At the ML-r2SCAN level, La and Ge on each other's sites in LaCoGe3 (Cmmm) (charge: 0) shows a swap energy ΔE_swap for two nearby atoms of 3.69 eV.

At the ML-r2SCAN+rVV10 level, a (110) slab of NaZn₂AlSe₄ (sodium zinc aluminum selenide) (I-4) shows a specific surface energy of 0.52 J/m^2.

At the ML-r2SCAN+rVV10 level, Hf(0001) on Si3N4(10−10) (α-silicon nitride structure) (remark: this method failed a lab check) shows an ideal work of separation of 3.80 J/m^2.

At the ML-r2SCAN level, FeAgAsP (Cmmm) shows a shear modulus of 42.0 GPa.

According to ML-HSE06, magnesium substituting for gallium (Mg(Ga)) in CuGa₃As₂Te₂ (P-4m2) (remark: further charges may be stable) has a (0/-) acceptor level above the valence band of 0.05 eV.

According to ML-r2SCAN, La₄Sn₂N (lanthanum tin nitride) (P2₁/m) has a predicted band-gap energy of 0.00 eV.

At the ML-r2SCAN with HSE06 band edges level, magnesium substituting for neodymium (Mg(Nd)) in Nd₂Cd₆S₉ (neodymium cadmium sulfide) (P-31m) (remark: further charges may be stable; 4f levels left out) shows a (+/0) donor level above the valence band of 0.28 eV.

According to ML-r2SCAN+U, FeCu₂O₂F₂ (Fdd2) has an effective mass (holes) of 11.4 m_0.

At the ML-r2SCAN level, a (01-18) slab of La₄OSb₃ (R-3m) shows a r²SCAN adsorption energy of H of -0.66 eV.

At the ML-HSE06 level, chlorine substituting for sulfur (Cl(S)) in ordered W₀.₅Mo₀.₅S₂ (Amm2) (remark: further charges may be stable) shows a (0/-) acceptor level above the valence band of 1.49 eV.

According to ML-r2SCAN, a (110) slab of strontium metasilicate (C2/c) has an IP of 5.77 eV.

According to ML-r2SCAN with HSE06 band edges, TaPt3 on β-Ga2O3(001) (remark: this method failed a lab check) has an n-type SBH of 0.49 eV.